- MgPdRh2Sb4Sn4 in R3: ML-r2SCAN lowest volume plasmon energy Ep 15.7 eV
- AsCuNZn2 in P21/m: ML-r2SCAN lowest volume plasmon energy Ep 10.7 eV
- Mg3Sc3ReAg2 in C2/m: ML-r2SCAN lowest volume plasmon energy Ep 12.0 eV
- Ag5BaMg7 in Imm2: ML-r2SCAN lowest volume plasmon energy Ep 8.7 eV
- Ba7Co2Ga2Ni2Sb5 in R-3m: ML-r2SCAN lowest volume plasmon energy Ep 10.7 eV
- Y4SeS3 in Cmmm: ML-r2SCAN lowest volume plasmon energy Ep 3.0 eV
- CsCu2Mg2 in I4/mmm: ML-r2SCAN lowest volume plasmon energy Ep 7.8 eV
- CoHf4InTa2 in R-3m: ML-r2SCAN lowest volume plasmon energy Ep 17.6 eV